Surrogate-model predictions for possibly hypothetical materials.

We ran ML-DFT (r2SCAN) on intermetallic Al12PdRh2 (Pnma) and found that its light transmittance τ_v of a 10 nm layer is 12.9 %.
When BaMgAlSi2 (barium magnesium aluminum silicide) (I-4m2) is calculated with ML-DFT (r2SCAN), the light transmittance τ_v of a 10 nm layer is 23.0 %.
When MnRhPdGe (manganese rhodium palladium germanide) (I-4m2) is calculated with ML-DFT (r2SCAN), the light transmittance τ_v of a 10 nm layer is 23.8 %.
When intermetallic V12Ir3Ga (Pmmm) is calculated with ML-DFT (r2SCAN), the light transmittance τ_v of a 10 nm layer is 12.3 %.
When intermetallic Sr3PtZn3 (C2/m) is calculated with ML-DFT (r2SCAN), the light transmittance τ_v of a 10 nm layer is 41.0 %.
When Na3Np3In3S17 (sodium neptunium indium sulfide) (R-3m) is calculated with ML-r2SCAN+rVV10, the light transmittance τ_v of a 10 nm layer is 75.0 %.
When Cu6SnPd3Pt4 (Cmcm) is calculated with ML-DFT (r2SCAN), the light transmittance τ_v of a 10 nm layer is 24.3 %.
When Au2BiS (gold bismuth sulfide) (P21/m) is calculated with ML-r2SCAN+rVV10, the light transmittance τ_v of a 10 nm layer is 26.8 %.
When Al8Zn5Si2Ag3Ir (P6/m) is calculated with ML-DFT (r2SCAN), the light transmittance τ_v of a 10 nm layer is 12.4 %.
When Mg3Si4Ga (P4/mmm) is calculated with ML-DFT (r2SCAN), the light transmittance τ_v of a 10 nm layer is 14.7 %.
When BaCdO2F (P4/nmm) is calculated with ML-r2SCAN+rVV10, the light transmittance τ_v of a 10 nm layer is 95 %.
When intermetallic Y2Ni3Ga4 (Fmmm) is calculated with ML-DFT (r2SCAN), the light transmittance τ_v of a 10 nm layer is 25.5 %.